{"formula": "Y2Zr3C3O3", "sg": "P2_1/m, No. 11", "xc": "ML-r²SCAN", "predicted band gap [eV]": 0.0}
{"formula": "KZnYF6", "sg": "Imma, No. 74", "xc": "ML-HSE06", "predicted band gap [eV]": 6.9}
{"formula": "BaO", "sg": "Fm-3m, No. 225", "case": "oxygen-site hydrogen", "xc": "ML-HSE06", "remark": "further charges may be stable", "(+/0) thermodynamic transition level above the valence band edge [eV]": 3.2}
{"formula": "Ca4Fe12Tc3As3O37", "sg": "P-1", "xc": "ML-HSE06", "high-frequency dielectric constant ε∞": 5.0}
{"formula": "RbCa(NH2)3", "sg": "C2/c, No. 15", "case": "neutral calcium vacancy, Ca-rich chemical potentials", "xc": "ML-r²SCAN", "defect formation energy [eV]": 6.0}
{"formula": "Ca", "sg": "Im-3m, No. 229", "case": "Sb at infinite dilution", "xc": "ML-r²SCAN", "solution enthalpy referenced to the pure solute element [eV]": -2.2}
{"formula": "CaY3Ge14", "sg": "R3m, No. 160", "xc": "ML-r²SCAN", "predicted band gap [eV]": 0.0}
{"formula": "amorphous tungsten boron calcium oxynitride (W0.36B0.34Ca0.3O1.15N0.493)", "xc": "ML-r²SCAN", "remark": "a learned potential made the glass", "static dielectric constant": 11}
{"formula": "a-Si20.1Y12.7Al4.5O56.5N6.3", "xc": "an ML model of a learned potential", "density (d) [g/cm^3]": 3.5}
{"formula": "Rb3InS3", "sg": "C2/m, No. 12", "xc": "ML-r2SCAN+rVV10", "electron band mass [m_e]": 0.4}
{"formula": "Al0.1875Ga0.8125N/In0.1875Al0.5Ga0.3125N on AlN(10−10)", "xc": "ML-HSE06 + spin-orbit coupling", "remark": "this method failed a lab check", "CBO (second layer − the first layer) [eV]": -0.3}
{"formula": "LaScO3–K0.5Na0.5NbO3 heterointerface, pseudomorphic on K0.5Na0.5TaO3(001)", "xc": "an ML model of a dielectric-dependent hybrid + spin-orbit coupling", "remark": "this method failed a lab check", "CBO (second layer − the first layer) [eV]": -3.2}
{"formula": "Pd2Ga on GaN(0001)", "xc": "ML-r2SCAN with HSE06 band edges", "remark": "this method failed a lab check", "Schottky barrier height for electrons [eV]": 1.1}
{"formula": "a-Ta24.8Hf2.6Ti1.8O70.8", "xc": "ML-r2SCAN+rVV10", "remark": "a learned potential made the glass", "energy of formation ΔEf [eV atom⁻¹]": -3.1}
{"formula": "Sc6MnGe2O16", "sg": "R-3, No. 148", "case": "(0001) slab, from the bulk band edges", "xc": "ML-HSE06", "ionization energy [eV]": 7.9}
{"formula": "NiPPd16Se7N", "sg": "P-3m1", "xc": "ML-r²SCAN", "bulk modulus [GPa]": 130}